Estimates, from a fitted model

# ML-estimated mean atomic volume [Å³]; ML-estimated bulk modulus [GPa]; ML-estimated CTE [10⁻⁶/K]; ML-estimated shear modulus [GPa]; ML-estimated Debye characteristic temperature [kelvins]
LaAlFeSi3 is 17.28 109 12.1 70 430
VAgBAs2H3F10 is 13.09 17.4 24.0 7.8 210
Mo3H9I3O4F4 is 15.52 14.6 24.5 8.0 180
intermetallic Mo3Ni4 is 12.78 239 8.9 100 450
FeHgSBr is 24.2 29.1 24.1 12 150
barium magnesium iron oxide BaMgFe4O8 is 13.31 102 8.5 44 430
CoH3C5Br9O is 22.5 9.6 28.2 4.6 140
Sr2Si3SnO9 is 13.98 81 9.3 43 440
sodium nickel chloride NaNiCl3 is 21.7 23.7 27.1 11 230
NbB3H5OCl5 is 16.55 9.5 28.1 5.9 210
orthorhombic cesium yttrium thallium sulfide CsY2TlS4 (Cmcm) is 27.4 45.5 16.4 26 230
intermetallic EuRhGa5 is 18.51 84 14.5 47 290
NNa4TiI5O5Cl is 24.3 20.8 29.1 9 180
Ga2RhC4Br7O4 is 25.6 9.5 22.2 5.7 140
EuI3O9 is 15.24 46.5 19.2 22 240
Ag2HgGeS4 is 22.7 55 5.5 17 200
rubidium hexabromoplatinate (Rb2PtBr6) is 31.6 13.9 42.4 7.0 120
H10WC2Mo3N2O is 8.57 67 14.4 36 400
SbH6CN3F6 is 10.74 13.4 30.8 7.0 230
Tm2Cu2S5 is 20.1 74 10.3 31 270
Ba4Ti2SiS10 (Cmce) is 25.2 43.2 16.3 22 260
neodymium copper sulfide NdCuS3 is 19.65 77 13.3 33 300
tetragonal cesium magnesium arsenide CsMg4As3 (P4/mmm) is 26.6 30.1 20.3 21 270
CeTe5Au is 30.9 37.4 15.9 19 170
HgH3C2.97Si0.03O3 is 11.51 13.8 29.0 6.8 200
monoclinic B10ClF2NaO18Sr4 (P21/c) is 11.77 77 15.3 39 500
ZnC6H12N4I2O2 is 12.83 11.5 25.4 6.1 220
barium titanium vanadium sulfide Ba2TiVS6 is 22.5 54 20.4 26 270